| compound | symmetry | functional | heat of formation [eV/atom] |
|---|---|---|---|
| Ca2CdSe3 | C2/c | ML-r2SCAN | -1.7 |
| CdZn$_4$Se$_5$ | #160 | ML-r2SCAN | -0.8 |